Surrogate-model predictions

At the ML-r²SCAN+rVV10 level, P-6m2 WC(10-10)/R-3m Bi4Te3(10-11) (remark: this method failed a lab check: work of separation) shows a work of separation of 1.35 J m⁻².
At the ML-r²SCAN+rVV10 level, Pm-3m LaPb3(100)/Fm-3m TbN(100) (remark: this method failed a lab check: work of separation) shows a work of separation of 1.42 J m⁻².
At the ML-r²SCAN+rVV10 level, the Ag(111)/MgB-ended MgB2(10−14) interface (remark: this method has passed no lab check, and failed one on pairs that react) shows a work of separation of 1.95 J m⁻².
According to ML-r²SCAN+rVV10, R32 Ni3S2(10-11) on I-42m Cu2CdGeTe4(001) (remark: this method failed a lab check: work of separation) has a work of separation of 0.64 J m⁻².
At the ML-r²SCAN+rVV10 level, P2_1 Te2O5(10-1)/R-3c RhF3(01-12) shows a work of separation of 1.1 J m⁻².
At the ML-r²SCAN+rVV10 level, R-3m RbLuS2(10-14)/P3_121 Te(10-10) shows a work of separation of 0.36 J m⁻².
According to ML-r²SCAN+rVV10, P-6m2 MoP(0001) on P4/mmm FePt(001) has a work of separation of 5.53 J m⁻².
According to ML-r²SCAN+rVV10, Pnma Ru2Si(100)/R-3m RbDyS2(10-11) (remark: this method failed a lab check: work of separation) has a work of separation of 1.49 J m⁻².